Estimates, from a fitted model

For each compound: ML-estimated band gap energy [electron volts]; ML-estimated Vickers hardness H_V [GPa]; ML-estimated thermal conductivity [W/(m K)]
Ba₃V₂(SiO₄)₄, 3.0, 6.7, 2.12
P2₁/m PAs₃Se₄Cl₆, 2.4, 0.65, 0.82
Sn₀.₉₄₆₈Ge₀.₀₄₉₈Te, 0.23, 0.60, 2.18
BiSbYO₄Br₀.₅Cl₀.₅, 2.2, 3.23, 1.40
Sb₂Se₁.₉₃S₁.₀₇, 1.3, 0.77, 0.99
GaRuS, 1.0, 7.1, 6.0
Ca₄LuB₃O₁₀, 6.4, 6.6, 2.57
Cs3NaSe8Sn3, 2.1, 1.16, 0.428